According to ML-r2SCAN+rVV10, orthorhombic InSbS₃(001)/orthorhombic yttrium fluoride (101) has a shortest distance across of 2.66 Å.